{"formula": "indium phosphide (110)–Re3B interface", "xc": "ML-r2SCAN meta-GGA", "interface energy E_int [J/m2]": 1.61}
{"formula": "ML tin disulfide/arsenic(0001)", "xc": "ML-r2SCAN+rVV10", "unrelaxed W_sep [J/m2]": 0.30}